These calculated values have been blurred a little, so none is exact

HfZrO4 (Pc), Ta on Hf's site next to a vacancy of Zr, an ordered alloy
functional: approximate HSE
remark: Ta_Hf–v_Zr(+1) can rearrange into a lower defect; the host may rearrange around Ta_Hf–v_Zr(+1); Ta_Hf–v_Zr can rearrange into a lower defect; v_Zr(0) can rearrange into a lower defect; the host may rearrange around v_Zr(0); v_Zr can rearrange into a lower defect
complex binding energy for Ta_{Hf} (q = +1) + v_{Zr} (q = 0) ⇌ (Ta_{Hf}-v_{Zr}) (q = +1) (isolated defects minus complex): 0.52 eV

β-Ga2O3 (C2/m), S on O's site next to interstitial H
functional: approximate HSE
complex binding energy for Fermi energy at the conduction band edge (isolated defects minus complex): -0.56 eV

wurtzite AlN, Ge_{Al}–S_{N}
functional: approximate HSE
complex binding energy for neutral defects (isolated defects minus complex): 2.49 eV

theta-Al2O3 (C2/m), F_{O}–H_{i}
functional: approximate HSE
complex binding energy for F_{O} (q = +1) + H_{i} (q = +1) ⇌ (F_{O}-H_{i}) (q = +2) (isolated defects minus complex): 0.08 eV

cubic diamond (C), Al_{C}–v_{C}
functional: approximate HSE
complex binding energy for Al_{C} (q = -1) + v_{C} (q = -1) ⇌ (Al_{C}-v_{C}) (q = -2) (isolated defects minus complex): 6.43 eV

diamond cubic Si (Fd-3m), Bi on Si's site next to C on Si's site
functional: approximate HSE
complex binding energy for Fermi energy at the conduction band edge (isolated defects minus complex): 0.53 eV

zinc-blende SiC, v_{Si}–v_{Si}
functional: approximate HSE
remark: v_Si–v_Si(0) can rearrange into a lower defect; v_Si can rearrange into a lower defect
complex binding energy for neutral defects (isolated defects minus complex): 0.46 eV

rutile SnO2 (P4_2/mnm), Ga_{Sn}–H_{i}
functional: approximate HSE
complex binding energy for Fermi energy at the conduction band edge (isolated defects minus complex): 0.53 eV

bixbyite In2O3, Al_{In}–Ge_{In}
functional: approximate HSE
complex binding energy for neutral defects (isolated defects minus complex): -0.53 eV

wurtzite GaN, Cd_{Ga}–Be_{i}
functional: approximate HSE
complex binding energy for Cd_{Ga} (q = -1) + Be_{i} (q = +2) ⇌ (Cd_{Ga}-Be_{i}) (q = +1) (isolated defects minus complex): 1.22 eV

monoclinic HfO2 (P21/c), Ba on Hf's site next to Ta on Hf's site
functional: approximate HSE
complex binding energy for Ba_{Hf} (q = -2) + Ta_{Hf} (q = 0) ⇌ (Ba_{Hf}-Ta_{Hf}) (q = -2) (isolated defects minus complex): 0.47 eV

low quartz (SiO2), Ge_{Si}–Mg_{Si}
functional: approximate HSE
remark: the host may rearrange around Mg_Si(0)
complex binding energy for neutral defects (isolated defects minus complex): 0.28 eV

monoclinic ZrO2 (P2_1/c), Cl_{O}–v_{Zr}
functional: approximate HSE
remark: Cl_O–v_Zr can rearrange into a lower defect; v_Zr can rearrange into a lower defect
complex binding energy for Fermi energy at the conduction band edge (isolated defects minus complex): 2.77 eV